{"compound": "SrCuAs2O7", "space_group": "P21/c", "method": "ML-r²SCAN", "remark": "without LO-TO splitting", "ω_max(Γ) [1/cm]": 921}
{"compound": "LiInTi₂O₆", "space_group": "R32", "method": "ML-r²SCAN", "remark": "without LO-TO splitting", "ω_max(Γ) [1/cm]": 739}
{"compound": "Si₃N", "space_group": "P-4m2", "method": "ML-r²SCAN", "remark": "without LO-TO splitting", "ω_max(Γ) [1/cm]": 670}
{"compound": "AcIr₄In₂Ge₄", "space_group": "P1", "method": "ML-r²SCAN", "remark": "without LO-TO splitting", "ω_max(Γ) [1/cm]": 292}
{"compound": "Ca(O2)F3", "space_group": "P-1", "method": "ML-r2SCAN+rVV10", "remark": "without LO-TO splitting", "ω_max(Γ) [1/cm]": 1849}
{"compound": "La4Y2Se9", "space_group": "Pca21", "method": "ML-r²SCAN", "remark": "without LO-TO splitting", "ω_max(Γ) [1/cm]": 223}
{"compound": "AgYBr₄", "space_group": "P2₁/c", "method": "ML-r²SCAN", "remark": "without LO-TO splitting", "ω_max(Γ) [1/cm]": 205}
{"compound": "Ca₂UTa₉O₃₀", "space_group": "P3₁", "method": "ML-r2SCAN+U", "remark": "without LO-TO splitting", "ω_max(Γ) [1/cm]": 1018}
{"compound": "In₃SP₃", "space_group": "R-3", "method": "ML-r2SCAN+rVV10", "remark": "without LO-TO splitting", "ω_max(Γ) [1/cm]": 384}
{"compound": "NpY6O12", "space_group": "P-6m2", "method": "ML-r²SCAN", "remark": "without LO-TO splitting", "ω_max(Γ) [1/cm]": 684}
{"compound": "Rb₄NaSn₈TeBr₁₉", "space_group": "P1", "method": "ML-HSEsol", "remark": "without LO-TO splitting", "ω_max(Γ) [1/cm]": 206}
{"compound": "Ba₂Ge₇O₁₆", "space_group": "P-4b2", "method": "ML-HSE", "remark": "without LO-TO splitting", "ω_max(Γ) [1/cm]": 922}
{"compound": "Ba₃P₂O", "space_group": "Pbam", "method": "ML-r2SCAN+rVV10", "remark": "without LO-TO splitting", "ω_max(Γ) [1/cm]": 466}
{"compound": "Ac8Ga8TeSe3", "space_group": "Pmmm", "method": "ML-r²SCAN", "remark": "without LO-TO splitting", "ω_max(Γ) [1/cm]": 224}
{"compound": "La₃Cu₄V₄O₂", "space_group": "I4/mmm", "method": "ML-r²SCAN", "remark": "without LO-TO splitting", "ω_max(Γ) [1/cm]": 412}
{"compound": "SrCu₂HfO₄", "space_group": "P2/c", "method": "ML-r²SCAN", "remark": "without LO-TO splitting", "ω_max(Γ) [1/cm]": 753}
{"compound": "ZrSnTe3Se", "space_group": "Cmc21", "method": "ML-r2SCAN+rVV10", "remark": "without LO-TO splitting", "ω_max(Γ) [1/cm]": 236}
{"compound": "Ca₄PbO₅", "space_group": "I4", "method": "ML-r²SCAN", "remark": "without LO-TO splitting", "ω_max(Γ) [1/cm]": 424}
{"compound": "Al₂SiTe", "space_group": "P-4m2", "method": "ML-r2SCAN+rVV10", "remark": "without LO-TO splitting", "ω_max(Γ) [1/cm]": 454}
{"compound": "LaCN₂", "space_group": "R-3m", "method": "ML-r2SCANh", "remark": "without LO-TO splitting", "ω_max(Γ) [1/cm]": 2062}
{"compound": "Ti₇SnNb₈Sb₈O₄₈", "space_group": "P1", "method": "ML-r²SCAN", "remark": "without LO-TO splitting", "ω_max(Γ) [1/cm]": 914}
{"compound": "BiMnSbO₆", "space_group": "P4₂nm", "method": "ML-r2SCAN+U", "remark": "without LO-TO splitting", "ω_max(Γ) [1/cm]": 691}
{"compound": "YGa₈V₇O₂₄", "space_group": "P-3m1", "method": "ML-r2SCAN+U", "remark": "without LO-TO splitting", "ω_max(Γ) [1/cm]": 757}
{"compound": "MnVO₄", "space_group": "R3", "method": "ML-r2SCAN+U", "remark": "without LO-TO splitting", "ω_max(Γ) [1/cm]": 795}
{"compound": "TeGaAlGeAs₄", "space_group": "Pc", "method": "ML-r2SCANh", "remark": "without LO-TO splitting", "ω_max(Γ) [1/cm]": 344}
{"compound": "AgSiF₆", "space_group": "P-1", "method": "ML-r²SCAN", "remark": "without LO-TO splitting", "ω_max(Γ) [1/cm]": 764}
{"compound": "Y₅P₃Te₂O", "space_group": "R32", "method": "ML-r²SCAN", "remark": "without LO-TO splitting", "ω_max(Γ) [1/cm]": 424}
{"compound": "BaLuGaCaO₅", "space_group": "P4mm", "method": "ML-r2SCAN+U", "remark": "without LO-TO splitting", "ω_max(Γ) [1/cm]": 714}
{"compound": "Y₂W₂O₉", "space_group": "P-1", "method": "ML-r²SCAN", "remark": "without LO-TO splitting", "ω_max(Γ) [1/cm]": 928}
{"compound": "ordered Ba₀.₅Sr₁.₅TlAsO₄", "space_group": "P-1", "method": "ML-r2SCANh", "remark": "without LO-TO splitting", "ω_max(Γ) [1/cm]": 787}
{"compound": "Li₂CdSiSe₄", "space_group": "Pmn2₁", "method": "ML-r²SCAN", "remark": "without LO-TO splitting", "ω_max(Γ) [1/cm]": 459}
{"compound": "ordered Ba₀.₅Sr₀.₅AgP", "space_group": "P3m1", "method": "ML-r²SCAN", "remark": "without LO-TO splitting", "ω_max(Γ) [1/cm]": 238}